Machine-learning estimates, not calculations

Zn (0001) in contact with litharge-structured SnO (001) was studied in surrogate r2SCAN+rVV10 (remark: this method failed a lab check: a work of adhesion's change between two substrates), where its work of separation equals 0.41 J/m². Nb (110) [Im-3m]/Fe4N (111) [Pm-3m] was studied in surrogate r2SCAN+rVV10, where its work of separation equals 4.53 J/m². Within surrogate r2SCAN+rVV10, CdS (11-20) [P63mc]/CdSe (11-20) [P63mc] is found to have a work of separation of 0.93 J/m². FeCo (110) [Pm-3m]/TiRe (100) [Pm-3m] was studied in surrogate r2SCAN+rVV10, where its work of separation equals 4.83 J/m².